Estimates from a network trained on simulations:

amorphous Si₀.₅₁La₀.₃₁Al₀.₁₈O₁.₇₅ | ML-r2SCAN (remark: a learned potential made the glass) | estimated E_gap (incl. tail states): 4.5 eV
Cd₀.₄₃₇₅Zn₀.₅₆₂₅Se/Al₀.₅₆₂₅In₀.₄₃₇₅As heterostructure (substrate: InP(001)) | ML-HSE06+SOC (remark: this method failed a lab check) | conduction band offset (In₀.₄₃₇₅Al₀.₅₆₂₅As relative to Zn₀.₅₆₂₅Cd₀.₄₃₇₅Se): 0.4 eV
amorphous S₀.₄As₀.₂₇Ge₀.₁₇Sb₀.₁Se₀.₀₆ | an ML model of a learned potential | ρ: 3.7 g/cm^3
hexagonal MgTe (101̄0) covered by cubic Mo₃Ge (100) | ML-r²SCAN+rVV10 (remark: this method failed a lab check) | W_sep: 1.5 J/m^2
amorphous Ge11Ga12S77 | an ML model of a learned potential | ρ: 2.5 g/cm^3
Y₂PS in Pmmn, no. 59 | ML-r²SCAN+rVV10 | intraband plasma frequency: 4.6 eV
two-layer AlOBr | ML-r²SCAN+rVV10 (remark: this method failed a lab check) | work of separation W_sep: 0.22 J/m^2
In₀.₁₂₅Al₀.₆₈₇₅Ga₀.₁₈₇₅P₀.₆₂₅Sb₀.₃₇₅/GaAs heterostructure (substrate: GaAs(001)) | ML-HSE06+SOC (remark: this method failed a lab check) | valence band offset (In₀.₁₂₅Al₀.₆₈₇₅Ga₀.₁₈₇₅P₀.₆₂₅Sb₀.₃₇₅ relative to GaAs): 0.1 eV
MgIrGa₂(130) surface in Cmcm, no. 63 | ML-r2SCAN | surface energy γ: 1.2 J/m^2
Zr4Au3Zn in P4/mmm | ML-r2SCAN | formation energy from the elements: -0.5 eV per atom
Y2Co14B in R-3m | ML-r2SCAN | bulk modulus K: 160 GPa
SrLa₂MnO₆ in C2, no. 5 | ML-r²SCAN+U+rVV10 (remark: without LO-TO splitting) | maximum zone-center phonon frequency (no LO-TO splitting): 660 cm-1